A fitted model's guesses for possibly hypothetical materials (not first-principles results).

AlGe$_2$SiTi$_2$ (space group #155) / ML-r2SCAN / estimated bandgap: 0.00 eV